Machine-learning estimates, not calculations

Q: What does ML-HSE06 give for Si substituting for Hf immediately neighbouring substitutional Se on the O site in HfO2 (space group Pca21) (remark: shallow levels aren't counted)?
A: The thermodynamic charge transition level (+4/+2) from the valence band is 1.44 eV.